Machine-learning estimates for materials that may not exist.

With ML-DFT (r2SCAN), we obtain for monoclinic Ru6Au5Sc (P2/m) a predicted band gap of 0.00 eV. Calculations on AlSrTiOx glass (Al:Sr:Ti = 40:37:23) with ML-r2SCAN+rVV10 (remark: a learned potential made the glass) yield a density of 3.74 g/cm³.